In Mn0.92Fe0.08CO3 the ML-estimated highest zone-centre phonon frequency is 181 meV at room temperature.
For As₀.₂₅P₀.₇₅S: ML-estimated highest phonon frequency ≈ 550 cm^-1
The ML-estimated highest phonon frequency associated with C2 K2 Ni1 is 53.8 THz.
Panel (b): F4 Na2 Sn1, room-temperature ML-estimated highest phonon frequency 54 meV.
In contrast, As1 Na1 O9 Si3 has an ML-estimated highest zone-centre phonon frequency of 1170 wavenumbers.
Ag2 Ba2 Ni1 O2 S2 -> ML-estimated highest Γ-point phonon frequency: 517 wavenumbers